In place of calculations or measurements, all entries below give a machine-learned model's estimate of what the named method would yield. Some random noise has been added.

For the Ga(010)/ThO2(110) stack with manganese at a coverage of 1/2 ML between the layers (remark: this method failed a lab check: a work of adhesion's change between two substrates), the ML-r²SCAN+rVV10 relaxed separation work (lower of the values for leaving the impurity on the film or on the substrate) is 0.6 J/m2.
The interfacial work of separation obtained with ML-r²SCAN for Au(001) on TiSi(110) with 3.6 hydrogen atoms per square nanometre trapped beneath the film (remark: not checked against measurements) is about 2.1 J/m2.
This section concerns In(101) on ZnO(10-10) with a sheet density of 8.5e14 boron atoms per cm² between them (remark: not checked against measurements), whose work of separation after relaxation in ML-r²SCAN is 0.98 J/m2.
The separation energy per unit area (after relaxation, impurity kept on the side that minimizes the energy) for a film of Mo(110) on ZrN(110) with 11.3 atoms of fluorine per square nanometre at the interface (remark: not checked against measurements), according to ML-r²SCAN, is 0.2 J/m2.
Result for an overlayer of Au(111) on ReO3(110) with oxygen at a coverage of 3/4 ML at the buried interface (remark: not checked against measurements), ML-r²SCAN level, relaxed adhesion energy (work per area to split the interface, minimized over which surface keeps the impurity): 0.0 J/m2.
Note on a layer of Ag(111) on a substrate of VSi2(11-21) with a sheet density of 1.9e14 boron atoms per cm² sandwiched between them (remark: this method has passed no lab check, and failed one on pairs that react): relaxed work of separation (impurity left on the energetically preferred surface) with ML-r²SCAN+rVV10 is about 2.24 J/m2.
The ML-r²SCAN+rVV10 functional places the relaxed separation work (lower of the values for leaving the impurity on the film or on the substrate) for the Pd(111)/MgAl2O4(001) boundary decorated with 0.14 ML of oxygen (remark: this method failed a lab check: a work of adhesion's change between two substrates) at 0.8 J/m2.
With the ML-r²SCAN+rVV10 functional, the relaxed work of adhesion for the Nb(110)/La2O3(0001) boundary decorated with sulfur impurities at 4.3e14 cm⁻² (remark: this method failed a lab check: a work of adhesion's change between two substrates) works out to 1.4 J/m2.
Evaluating the relaxed work of adhesion for a layer of RuAl(110) on a substrate of YOF(0001) with 4.0e14 atoms/cm² of hydrogen sandwiched between them (remark: this method failed a lab check: a work of adhesion's change between two substrates) with ML-r²SCAN+rVV10 gives about 0.4 J/m2.
